{"formula": "C12H11CdN9O3", "sg": "No. 5", "xc": "ML-r2SCAN+rVV10", "shear modulus [GPa]": 7}